ML estimates for possibly hypothetical materials

KTaO3/PbHf0.75Ti0.25O3, pseudomorphic on PbSnO3(001) was studied in an ML model of a dielectric-dependent hybrid with spin–orbit coupling (remark: this method failed a lab check), where its electron barrier from the first layer into the second equals 0.45 eV.

β-(In0.125Ga0.875)2O3/β-(Al0.75Ga0.25)2O3, pseudomorphic on β-AlGaO3(−201) was studied in an ML model of a dielectric-dependent hybrid with spin–orbit coupling (remark: this method failed a lab check), where its electron barrier from the first layer into the second equals 1.39 eV.

Within an ML model of a dielectric-dependent hybrid with spin–orbit coupling, Ba0.5Pb0.5TiO3/SrSnO3, pseudomorphic on SmScO3(001) (remark: this method failed a lab check) is found to have an electron barrier from the first layer into the second of 0.37 eV.

LaGaO3/CaHfO3 on SrTiO3(001) was studied in an ML model of a dielectric-dependent hybrid with spin–orbit coupling (remark: this method failed a lab check), where its electron barrier from the first layer into the second equals 0.69 eV.

Within an ML model of a dielectric-dependent hybrid with spin–orbit coupling, SrHfO3/Ba0.5Sr0.5TiO3, pseudomorphic on BaSn0.5Ti0.5O3(001) (remark: this method failed a lab check) is found to have an electron barrier from the first layer into the second of -2.35 eV.

Within an ML model of a dielectric-dependent hybrid with spin–orbit coupling, β-(In0.125Ga0.875)2O3/β-(Al0.375Ga0.625)2O3, pseudomorphic on β-In0.25Ga1.75O3(010) (remark: this method failed a lab check) is found to have an electron barrier from the first layer into the second of 0.91 eV.

β-Al1.25In0.25Ga0.5O3/β-Al0.75In0.5Ga0.75O3, pseudomorphic on β-Al0.5Ga1.5O3(010) was studied in an ML model of a dielectric-dependent hybrid with spin–orbit coupling (remark: this method failed a lab check), where its electron barrier from the first layer into the second equals -0.85 eV.

β-Al0.5In0.25Ga1.25O3/β-AlGaO3 on β-Al1.25In0.5Ga0.25O3(−201) was studied in an ML model of a dielectric-dependent hybrid with spin–orbit coupling (remark: this method failed a lab check), where its electron barrier from the first layer into the second equals 0.50 eV.